The (010) surface of GdO(OH) (P21/c) was studied in ML-r2SCAN+rVV10, where its VBM depth below vacuum equals 5.2 eV.